1. SrAl3Ga2 (Cmcm): ML-r2SCAN meta-GGA K0 58 GPa